We take the ML-estimated shear modulus μ of monoclinic Cu$_{0.25}$Zn$_{0.75}$F$_{2}$ (P2$_{1}$/c, #14) to be 34.4 GPa.